Approximate values from a learned model for known or invented materials (not calculations)

| crystal | symmetry | theory | unscreened plasma energy of free electrons [eV] |
|---|---|---|---|
| Al18Co2NiIr15 | P2/m | ML-r2SCAN meta-GGA | 4.16 |